Surrogate-model predictions

ML-predicted r2SCAN+rVV10 gives tetragonal Ni₂B(110)/orthorhombic Ag₂O₃(110) (remark: this method failed a lab check: work of separation) a work of separation (WoS) of 4.18 J/m².